These calculated values have been blurred a little, so none is exact

1. low quartz (silica), complex of a substitutional C impurity at the O site and a substitutional C impurity at the O site: approximate HSE06 (remark: C_O–C_O(-4) may not be converged) complex binding energy (positive = bound) for (C_O–C_O)′′′′ from C_O′′ + C_O′′ -2.91 eV